These calculated values have been blurred a little, so none is exact

approximate r2SCAN run on BN [P63/mmc], Pt interstitial [0], hexagonal finished: rate-limiting migration barrier (within the (0 0 1) plane) = 1.06 eV
approximate HSE06 run on wurtzite GaN [P63mc], complex of Ge substituting for Ga and Mn on the Ga sublattice at nearest-neighbour separation finished: complex binding energy, Ge_Ga(+1) + Mn_Ga(+1) → Ge_Ga–Mn_Ga(+2) = -0.57 eV
approximate HSE06 run on ZnTe [F-43m], N atom occupying a Te site beside a Cl_Te substitution finished: binding energy (positive if they attract) (Fermi level at mid-gap) = 0.33 eV
approximate HSE06 run on zinc-blende GaAs [F-43m], Se on As's site next to a vacancy of Ga finished: location of ε(-1/-2) above the valence band edge = 0.74 eV
approximate HSE06 run on alpha-BeO, F_O-F_O pair (remark: F_O–F_O(-3) may not be converged; F_O–F_O(-4) may not be converged; the host may rearrange around F_O–F_O(-4)) finished: ε(-3/-4) − E_V = 9.16 eV
approximate HSE06 run on hexagonal La2O3, one Sr atom in place of a host La atom next to a single N atom replacing O (remark: the host may rearrange around N_O–Sr_La(+1); the host may rearrange around N_O(+2)) finished: reaction energy gain for N_O(+2) + Sr_La(-1) → N_O–Sr_La(+1) = 0.4 eV
approximate HSE06 run on hafnon (HfSiO4), complex of B on the Si sublattice and Si on the Hf sublattice at nearest-neighbour separation finished: -1/-2 thermodynamic level (from VBM) = 5.44 eV
approximate HSE06 run on monoclinic HfO2, Si on Hf's site next to Y on Hf's site (remark: some electrons of Si_Hf–Y_Hf(-2) may be the host's own) finished: defect-pair binding energy for Si_Hf(-1) + Y_Hf(-1) → Si_Hf–Y_Hf(-2) = 0.1 eV